Task: estimate the ML-r²SCAN result for cubic RaTe (Fm-3m) (temperature: 300).
Answer: mean lattice thermal conductivity with one isotope of each element at 300 K by the Boltzmann equation in r2SCAN 6 W/(m K)

Task: estimate the ML-r2SCAN+rVV10 with HSE06 band edges result for Ru(0001) on top of β-NaFeO2-structured LiGaO2(100).
Answer: electron barrier 1.8 eV

Q: What does ML-r²SCAN give for amorphous HfO2 with a crystalline PdRe overlayer (remark: a learned potential made the glass)?
A: The unrelaxed work of separation is 1.9 J/m².

Q: What does ML-r²SCAN give for monoclinic HfV4P2O13 (P21)?
A: The electronic permittivity by r2SCAN is 4.3.